compound & functional & remark & threshold-voltage change (ΔV$_{TH}$) [V] \\
\hline
amorphous SiO$_{2}$/HfO$_{2}$ interface modified by an oxide layer of 75 at.% B and 25 at.% Ba on a cation basis & ML-r2SCAN meta-GGA & a learned potential made the glass; this method failed a lab check; the HfO2 is largely crystalline & -0.68 \\
amorphous SiO$_{2}$/HfO$_{2}$ with a dipole layer of Ce oxide (10.9×10¹⁴ cations/cm²) & ML-r2SCAN meta-GGA & a learned potential made the glass; this method failed a lab check; the HfO2 is largely crystalline & -0.49 \\
amorphous SiO$_{2}$/HfO$_{2}$ interface modified by an oxide layer of 75 at.% Al and 25 at.% Sm on a cation basis & ML-r2SCAN meta-GGA & a learned potential made the glass; this method failed a lab check; the HfO2 is largely crystalline & -0.08 \\
amorphous SiO$_{2}$/HfO$_{2}$ with a dipole layer of Bi oxide (10.9×10¹⁴ cations/cm²) & ML-r2SCAN meta-GGA & a learned potential made the glass; this method failed a lab check; the HfO2 is largely crystalline & -0.72 \\
amorphous SiO2/HfO2 with an oxide layer of 50% Ba and 50% V, at 3.6×10¹⁴ cations/cm² & ML-r2SCAN meta-GGA & a learned potential made the glass; this method failed a lab check; the HfO2 is largely crystalline & -0.77 \\
amorphous SiO2/HfO2 with an oxide layer of 50% Ce and 50% Gd & ML-r2SCAN meta-GGA & a learned potential made the glass; this method failed a lab check; the HfO2 is largely crystalline & -0.47 \\
amorphous SiO$_{2}$/HfO$_{2}$ interface modified by an oxide layer of 50 at.% Ba and 50 at.% Mo on a cation basis & ML-r2SCAN meta-GGA & a learned potential made the glass; this method failed a lab check; the HfO2 is largely crystalline & -0.85 \\
amorphous SiO$_{2}$/HfO$_{2}$ interface modified by an oxide layer of 75 at.% Sr and 25 at.% Ce on a cation basis & ML-r2SCAN meta-GGA & a learned potential made the glass; this method failed a lab check; the HfO2 is largely crystalline & -0.91 \\
amorphous SiO$_{2}$/HfO$_{2}$ interface modified by an oxide layer of 75 at.% Y and 25 at.% P on a cation basis & ML-r2SCAN meta-GGA & a learned potential made the glass; this method failed a lab check; the HfO2 is largely crystalline & -0.34 \\
amorphous SiO$_{2}$/HfO$_{2}$ interface modified by an oxide layer of 75 at.% Pm and 25 at.% Th on a cation basis & ML-r2SCAN meta-GGA & a learned potential made the glass; this method failed a lab check; the HfO2 is largely crystalline & -0.50 \\
amorphous SiO$_{2}$/HfO$_{2}$ interface modified by an oxide layer of 75 at.% Ce and 25 at.% Zr on a cation basis & ML-r2SCAN meta-GGA & a learned potential made the glass; this method failed a lab check; the HfO2 is largely crystalline & -0.44 \\
amorphous SiO$_{2}$/HfO$_{2}$ interface modified by an oxide layer of 50 at.% Ag and 50 at.% Zr on a cation basis & ML-r2SCAN meta-GGA & a learned potential made the glass; this method failed a lab check; the HfO2 is largely crystalline & -0.68 \\
amorphous SiO$_{2}$/HfO$_{2}$ interface modified by an oxide layer of 75 at.% Ba and 25 at.% Tl on a cation basis & ML-r2SCAN meta-GGA & a learned potential made the glass; this method failed a lab check; the HfO2 is largely crystalline & -1.33 \\
amorphous SiO2/HfO2 with an oxide layer of 75% Ge and 25% Bi & ML-r2SCAN meta-GGA & a learned potential made the glass; this method failed a lab check; the HfO2 is largely crystalline & -0.36 \\
amorphous SiO2/HfO2 with an oxide layer of 75% Pd and 25% Ti & ML-r2SCAN meta-GGA & a learned potential made the glass; this method failed a lab check; the HfO2 is largely crystalline & -0.37 \\
amorphous SiO$_{2}$/HfO$_{2}$ interface modified by an oxide layer of 75 at.% V and 25 at.% Be on a cation basis & ML-r2SCAN meta-GGA & a learned potential made the glass; this method failed a lab check; the HfO2 is largely crystalline & -0.09 \\